Surrogate-model predictions

HfZrO4 (Pc), Sc on Zr's site next to interstitial H, an ordered alloy
functional: surrogate HSE06
pair binding energy for a Fermi level at the conduction band's bottom: 0 eV

c-Si, nearest-neighbour pair of a single Mn interstitial and Se occupying one Si site
functional: ML-estimated HSE06
binding energy of the pair in charge state +2: 0.42 eV

wurtzite GaN (P63mc), Hf substituting for Ga as a nearest neighbour of substitutional Br on the N site
functional: ML-HSE06
Fermi-level-dependent binding energy at mid-gap: -1.09 eV

m-HfO2, Si_O-W_Hf pair
functional: ML-estimated HSE06
binding energy of the complex formed via Si_O(-2) + W_Hf(+1) → Si_O–W_Hf(-1): 2.21 eV